At the ML-r2SCAN+rVV10 with HSE06 band edges level, As on S's site in SbPS4 (P-1) (in the growth that favours it most) (remark: further charges may be stable) shows a formation energy with Fermi level in mid gap of 0.9 eV.
At the ML-r2SCAN with HSE06 band edges level, antisite H on the C sublattice (HC) in C6H10O2S (Pnma, no. 62) (at the allowed chemical potentials that minimize its formation energy) (remark: further charges may be stable) shows a formation energy with Fermi level in mid gap of 1.2 eV.
At the ML-r2SCAN with HSE06 band edges level, F incorporated on the S sublattice (FS) in wurtz-stannite Ag2ZnSiS4 (at the allowed chemical potentials that minimize its formation energy) (remark: further charges may be stable) shows a formation energy with Fermi level in mid gap of 1.4 eV.
According to ML-r2SCAN+rVV10 with HSE06 band edges, I incorporated on the Se sublattice (ISe) in Cd4SeS3 (R3m, no. 160) (at the allowed chemical potentials that minimize its formation energy) (remark: further charges may be stable) has a formation energy with Fermi level in mid gap of 0.1 eV.
At the ML-r2SCAN with HSE06 band edges level, the W self-interstitial (W_i) in Gd2WO6 (P42/mnm, no. 136) (at the allowed chemical potentials that minimize its formation energy) (remark: further charges may be stable) shows a formation energy with Fermi level in mid gap of -0.6 eV.
At the ML-r2SCAN with HSE06 band edges level, K on Ba's site in Ba4Nb2TeO12 (R3m) (in the growth that favours it most) (remark: further charges may be stable) shows a formation energy with Fermi level in mid gap of 0.2 eV.
According to ML-r2SCAN with HSE06 band edges, Y on In's site in BaCa2InO4F (I4/mcm) (in the growth that favours it most) (remark: further charges may be stable) has a formation energy with Fermi level in mid gap of 0.6 eV.
According to ML-r2SCAN with HSE06 band edges, As incorporated on the O sublattice (AsO) in Sn3GeO8 (Immm, no. 71) (at the allowed chemical potentials that minimize its formation energy) (remark: further charges may be stable) has a formation energy with Fermi level in mid gap of 2.5 eV.
At the ML model of the study of a defect (r2SCAN, against HSE06's band edges) level, vanadium incorporated on the Ga sublattice in Mg2GaSbN4 (Pmn21, no. 31) (remark: further charges may be stable) shows a defect's formation energy in mid-gap, under the growth that favours it of 0.9 eV.
According to an ML model of the study of a defect (r2SCAN, against HSE06's band edges, with one trapped carrier's self-interaction removed), In on Cd's site in Cd2SnSiP4 (I-4) (remark: further charges may be stable) has a defect's formation energy in mid-gap, under the growth that favours it of 0.1 eV.
According to ML-r2SCAN+rVV10 with HSE06 band edges, the H interstitial (H_i) in MgTe (P63mc, no. 186) (at the allowed chemical potentials that minimize its formation energy) (remark: further charges may be stable) has a formation energy with Fermi level in mid gap of 1.9 eV.
At the ML model of the study of a defect (r2SCAN, against HSE06's band edges) level, F incorporated on the S sublattice (FS) in SnGeS3 (Pnma, no. 62) (remark: further charges may be stable) shows a defect's formation energy in mid-gap, under the growth that favours it of 0.6 eV.
According to ML-r2SCAN+rVV10 with HSE06 band edges, Te vacancy in Bi3LaTe6 (P21/m) (in the growth that favours it most) (remark: further charges may be stable) has a formation energy with Fermi level in mid gap of 1.1 eV.
According to an ML model of the study of a defect (r2SCAN, against HSE06's band edges), Ga incorporated on the Si sublattice (GaSi) in CdSiSb2 (I-42d, no. 122) (remark: further charges may be stable) has a defect's formation energy in mid-gap, under the growth that favours it of -0.2 eV.
According to an ML model of the study of a defect (r2SCAN, against HSE06's band edges, with one trapped carrier's self-interaction removed), Cl on O's site in Cu2Ta4O11 (C2/c) (remark: further charges may be stable) has a defect's formation energy in mid-gap, under the growth that favours it of 2.4 eV.